* hexagonal NaLiCO$_3$ (lithium sodium carbonate) (No. 174): ML-DFT (r2SCAN) valence-band hole effective mass 5.1 mₑ
* orthorhombic RbAl$_5$Ti$_2$O$_{12}$ (No. 55): ML-DFT (r2SCAN) valence-band hole effective mass 5.7 mₑ
* Mn2In5Sn3F25 (Immm): ML-DFT (r2SCAN) valence-band hole effective mass 7.0 mₑ
* Ba2SrZnTe4 (P2/m): ML-r2SCAN+rVV10 valence-band hole effective mass 0.75 mₑ